Estimates, from a fitted model

# ML-estimated bandgap [eV]; ML-estimated high-frequency dielectric constant; ML-estimated modulus of rigidity [GPa]
Al0.33Ga0.67P: 2.4, 8.5, 52
Si(TeO3)2: 4.6, 3.80, 32.4
CoPSe: 0.43, 18.6, 113
CuC2(ON)2: 2.3, 3.32, 9.7
Ba2Nb2O7: 3.8, 4.37, 54
Rb1.9Dy2Cu2.1Se5: 1.8, 6.0, 21.5
Fe2SSeO7: 3.0, 3.31, 31.7
YP0.06N0.94: 1.7, 8.9, 119
Mg2In6Si2AsP9: 1.9, 8.7, 33.6
Ba3Mn2Cu2S2O5: 1.1, 6.3, 42.7
KCa0.03P2B2.97S10: 3.4, 4.34, 10.5
Ag2Bi8S13: 0.8, 13.9, 17.8
GeC (germanium carbide): 2.6, 7.3, 164
Na0.6K0.4YTe4O10: 3.8, 3.93, 23.0
Rb2BaSn3S8: 2.4, 4.78, 12.8
RuBiS0.9Se0.1: 0.45, 23.3, 68